# Predictions of a model fitted to DFT for possibly hypothetical materials

[ML-r2SCAN+rVV10] Ca5Sb3 in P6_3/mcm, No. 193: longitudinal sound speed = 4.5 km/s